| formula | symmetry | system | method | E_f (close antisite pair) [eV] |
|---|---|---|---|---|
| TaPd12Ag3 | P4/mmm | Ag and Pd on each other's sites, charge: 0 | ML-r²SCAN | -0.1 |
| Dy3Er2S6 | C2/m, no. 12 | Er–Dy exchange defect, charge: 0 | ML-r²SCAN | 0.0 |
| Sc2AlB6 | Pbam, no. 55 | B–Sc exchange defect, charge: 0 | ML-r²SCAN | 7.7 |
| CaScSi4N7 | P63mc, no. 186 | Sc–Si exchange defect, charge: 0 | ML-r²SCAN | 3.6 |
| Mg2Ga4Ni2Pt | P3m1, no. 156 | Ni–Ga exchange defect, charge: 0 | ML-r²SCAN | 1.0 |
| MnZrS3 | P21/m, no. 11 | S–Mn exchange defect, charge: 0 | ML-r2SCAN+rVV10 | 4.1 |
| Ag2GeS3 | Cmc21 | Ag and Ge on each other's sites, charge: 0 | ML-r2SCAN+rVV10 | 2.3 |
| Mg3HgTe4 | P-43m, no. 215 | Mg–Hg exchange defect, charge: 0 | ML-r2SCAN+rVV10 | 0.0 |
| YSb3Te6 | R-3m | Sb and Y on each other's sites, charge: 0 | ML-r2SCAN+rVV10 | -0.1 |
| ScCuGa2 | Cmcm | Ga and Cu on each other's sites, charge: 0 | ML-r²SCAN | 0.5 |
| Hf3Zn3C5 | P63/mmc, no. 194 | Zn–Hf exchange defect, charge: 0 | ML-r²SCAN | 3.3 |
| Ni12Sb9Se5S10 | Ama2, no. 40 | Ni–Se exchange defect, charge: 0 | ML-r²SCAN | 2.6 |